Neural-network predictions for possibly hypothetical materials (not first-principles results):

At the ML-r2SCAN+rVV10 level, Cu2HgGeTe4 [Pnma] shows a ΔE_f of -0.09 eV atom⁻¹.
According to ML-DFT (r2SCAN), Al8Co7Re5Ir3 [C2/m, monoclinic] has a ΔE_f of -0.41 eV atom⁻¹.
At the ML-DFT (r2SCAN) level, Hf in dilute solid solution in W [Im-3m, cubic] shows a solution energy referenced to the solute's elemental chemical potential of -0.17 eV.
According to ML-DFT (r2SCAN), an AlZr gate on ZrO2, interfacial oxygen 4.5 nm⁻² (remark: a learned potential made the glass; this method failed a lab check) has an effective metal work function of 3.65 eV.